Properties predicted by machine learning for possibly hypothetical materials.

Au(111)–single-layer MoTe$_2$ interface by ML-r2SCAN+rVV10 with HSE06 band edges (remark: this method failed a lab check) -> φ$_{Bn}$ 0.62 eV